Estimated by a model fitted to DFT

4H-silicon carbide (#186), V_{Si}-mediated Bi_{Si} diffusion, neutral
functional: estimated HSE06
migration barrier: 5.59 eV

monoclinic hafnium dioxide, sodium–scandium complex (Na_{Hf}–Sc_{Hf})
functional: ML-predicted HSE06
remark: shallow levels aren't counted
E(-2/-4) - E_VBM: 2.03 eV